Formula	Space group	Case	Method	γ_surf [J m-2]
Na9Zn3GeAs5S14	I-42m	(112) surface	ML-r²SCAN	0.34
YGe6O8	Fm-3m	(331) surface	ML-r²SCAN	0.29